Machine-learning estimates (not simulated directly):

orthorhombic In₃As₂P (Imm2) | ML-r2SCAN+rVV10 and r2SCAN | total infrared intensity: 1597 km/mol
hexagonal Rb₂S₂ (P-62m) | ML-r2SCAN+rVV10 and r2SCAN | total infrared intensity: 306 km/mol
BiB2S4 (P4/nnc) | ML-r2SCAN | total infrared intensity: 4069 km/mol
monoclinic RbSr₂Ag₂Ge₃P (P2₁) | ML-r2SCAN | total infrared intensity: 1790 km/mol
monoclinic Pb₂(AsO₄)Cl (P2₁/m) | ML-r2SCAN+U and HSE06 | total infrared intensity: 4927 km/mol
monoclinic Cr₃In₂Te₁₀P₅S₁₀ (Pm) | ML-r2SCAN+rVV10 and HSE06 | total infrared intensity: 5289 km/mol
rhombohedral InSbO₃ (R3m) | ML-r2SCAN | total infrared intensity: 3425 km/mol
orthorhombic NaScP₂Se₆ (Fdd2) | ML-r2SCAN | total infrared intensity: 2318 km/mol